In place of calculations or measurements, all entries below give a machine-learned model's estimate of what the named method would yield. Some random noise has been added.

The estimated HSE result for the pair binding energy (energy of the isolated neutral defects minus that of the neutral pair) of the 1NN complex of As at a site normally held by Se with a single Se vacancy in ML WSe2 is 0.72 eV.
For Y on Si's site next to interstitial Pd in diamond cubic Si (Fd-3m), the binding energy of the complex for neutral defects (energy cost of separating the pair) expected from estimated HSE is 1.9 eV.
In this work, the minimum segregation energy (interface minus semiconductor interior, at the most favourable site) for the Hf interstitial at the junction of TaPd3 (relaxed from COD 1523443) and Ge(100) (remark: an idealized interface) at the estimated r²SCAN level is -2.6 eV.
If estimated r²SCAN is used for an interface between Sn (white tin) and SiGe(110) containing the Be-on-Si substitution (remark: an idealized interface), the resulting dopant segregation energy (positive if the dopant prefers the semiconductor interior to every interface site) is about -0.46 eV.
When interstitial Na next to interstitial vanadium in β-Ga2O3 (C2/m) is treated with estimated HSE, the binding energy (neutral defects, energy released on pairing) is about 0.75 eV.
If you need the dopant segregation energy (positive if the dopant prefers the semiconductor interior to every interface site) for a single O interstitial at the plane of contact between a-SiO1.22N0.52 and SiGe(100) (remark: an idealized interface; a learned potential made the glass), estimated r²SCAN gives -1.6 eV.
